Estimates, from a fitted model

# ML-estimated volume per atom V₀ [Å³ per atom]; ML-estimated bulk modulus [GPa]; ML-estimated thermal conductivity [W/(m K)]; ML-estimated shear modulus G [GPa]; ML-estimated melting point [K]
Ga0.2Al0.8H3: 9.7 30.5 6.5 28 573
Os0.95Fe0.05: 14.0 399 78 260 3045
Sr2Si6Co: 18.9 75 21.4 56 1435
Co3PNO7: 11.6 84 2.23 33 1193
Li3WN3: 11.5 63 4.69 41 1247
Pd5Ru2Cl2O9: 14.3 80 7.2 29 1185
K2Ba2NCl3: 29 27.4 1.05 15 1091
CsPH3BrO3: 17.2 14.3 1.09 7.1 579
FeCl4 [#15]: 25 13.4 2.22 7.3 416
KB2NO6: 12.1 29.7 2.33 17 687
Ag2SnRuSe4: 25 51 0.70 15 993
Fe3VS5: 16.1 68 2.99 40 1299
Ca2LuSbO6: 12.8 154 3.26 80 2445
MgPdPt2O6: 11.1 200 10.8 73 1622
VSe6BrF6: 21 16.1 0.79 9 515
LaRe2Ge2: 18.9 141 4.41 66 1963
K3Al4As2O8F9 [P21/m]: 13.0 59 2.30 39 1174
CsLi2H4C6Cl3O3: 14.6 12.5 1.43 7.0 596
InFe3O: 12.6 137 8.8 66 1372
Ca6Co3Eu6O5: 23 47.2 1.71 24 1290
Sb5H4NO10: 13.8 32.2 1.29 15 727
KRb3C4O4Cl4: 22 13.7 0.97 6.2 561
CsSiBO4: 13.8 65 3.25 41 1403
K5SiBi3 [#14]: 37 17.5 0.84 8 869
Ba2AlYO5: 16.2 103 1.92 52 2077
KSr2CdCl2O6F: 16.7 43.8 0.89 20 978
Ba4RbAl2B8Br3O18: 14.7 56 1.83 31 1428
Ru5V4O: 12.9 263 15.3 100 1887
AuBr8O: 31 11.0 0.79 5.2 335
RhP: 13.8 192 15.4 90 1508
Rb3Fe2O4: 18.8 45.5 2.27 18 1242
Ba2YbReO6: 14.4 153 2.69 65 2217